Estimates for ideal, clean interfaces

## B1 LuN(100) covered by orthorhombic GeSe(100)
ML-r2SCAN+rVV10 results
work of separation: 0.75 J/m²

## α-NaFeO2-type KBiS<sub>2</sub>(10-14) covered by face-centered cubic Al(100)
ML-r2SCAN+rVV10 results
remark: this method failed a lab check: work of separation
work of separation: 0.67 J/m²

## Fd-3m LiGa(100) on P4/mmm Sr2Nb5O9(001)
ML-r2SCAN+rVV10 results
work of separation: 1.64 J/m²

## hexagonal CaIn<sub>2</sub>P<sub>2</sub>(0001) covered by NaCl-type TbN(100)
ML-r2SCAN+rVV10 results
work of separation: 1.11 J/m²